Estimated by a model fitted to DFT

Within surrogate HSE06 hybrid DFT, Sc_Hf-Si_Hf in baddeleyite-type HfO₂ is found to have an association energy (isolated defects minus complex) for EF at midgap of 0.25 eV.
C on O's site next to Ca on Si's site in α-quartz SiO2 (P3221) was studied in ML-estimated HSE06 hybrid DFT, where its association energy (isolated defects minus complex) for neutral pair from neutral constituents equals 4.95 eV.
P_N-W_Ga in α-GaN was studied in surrogate HSE06 hybrid DFT, where its association energy (isolated defects minus complex) for P_N⁰ + W_Ga⁺³ -> (P_N-W_Ga)⁺³ equals 0.23 eV.
Within estimated HSE06 hybrid DFT, C on B's site next to Li on B's site in BN (F-43m) is found to have an association energy (isolated defects minus complex) for C_B⁺¹ + Li_B⁻² -> (C_B-Li_B)⁻¹ of 1.88 eV.
Within surrogate HSE06 hybrid DFT, Se on Sb's site next to W on Ga's site in zinc-blende GaSb (F-43m) is found to have an association energy (isolated defects minus complex) for neutral pair from neutral constituents of 0.69 eV.
Al_Zn-Hf_Zn in wurtzite ZnO was studied in estimated HSE06 hybrid DFT, where its association energy (isolated defects minus complex) for Al_Zn⁺¹ + Hf_Zn⁺² -> (Al_Zn-Hf_Zn)⁺³ equals -0.87 eV.
I_O-V_Ga in β-Ga₂O₃ was studied in ML-estimated HSE06 hybrid DFT, where its association energy (isolated defects minus complex) for neutral pair from neutral constituents equals 6.63 eV.
Fe_In-Cᵢ in bixbyite In₂O₃ was studied in surrogate HSE06 hybrid DFT, where its association energy (isolated defects minus complex) for neutral pair from neutral constituents equals 1.4 eV.
Within surrogate HSE06 hybrid DFT, Te_S-Cᵢ in 2H-MoS₂ is found to have an association energy (isolated defects minus complex) for Te_S⁰ + Cᵢ⁰ -> (Te_S-Cᵢ)⁰ of 0.21 eV.
Within ML-predicted HSE06 hybrid DFT, In_Al-Se_O in α-Al₂O₃ (R-3c, rhombohedral) is found to have an association energy (isolated defects minus complex) for In_Al⁻² + Se_O⁰ -> (In_Al-Se_O)⁻² of 0.85 eV.
C on N's site next to interstitial Be in β-Si3N4 (P63/m) was studied in surrogate HSE06 hybrid DFT, where its association energy (isolated defects minus complex) for C_N⁻¹ + Beᵢ⁺² -> (C_N-Beᵢ)⁺¹ equals 2.53 eV.
Nb_Ti-Si_Ti in rutile TiO₂ was studied in ML-estimated HSE06 hybrid DFT, where its association energy (isolated defects minus complex) for Nb_Ti⁰ + Si_Ti⁰ -> (Nb_Ti-Si_Ti)⁰ equals 0.01 eV.
Within estimated HSE06 hybrid DFT, Sr_Si-Cᵢ in diamond cubic Si is found to have an association energy (isolated defects minus complex) for Sr_Si⁺¹ + Cᵢ⁰ -> (Sr_Si-Cᵢ)⁺¹ of 1.64 eV.
Within ML-HSE06 hybrid DFT, Ag_In-Fᵢ in ZB InP is found to have an association energy (isolated defects minus complex) for EF at the VBM of 0.44 eV.
Within ML-predicted HSE06 hybrid DFT, Ta_Cu-Liᵢ in cuprite (Cu₂O) is found to have an association energy (isolated defects minus complex) for Ta_Cu⁺² + Liᵢ⁺¹ -> (Ta_Cu-Liᵢ)⁺³ of -0.98 eV.
Within estimated HSE06 hybrid DFT, vanadium on the silicon site complexed with the beryllium interstitial in 4H-SiC is found to have an association energy (isolated defects minus complex) for neutral pair from neutral constituents of 1.3 eV.